Predictions of a model fitted to DFT for known or invented materials:

Calculations on F on Se's site in Bi2Se3 (space group Pnma) (in the growth that favours it most) with ML-r²SCAN+rVV10 with HSE06 band edges (remark: further charges may be stable) yield a formation energy with Fermi level in mid gap of 0.26 eV.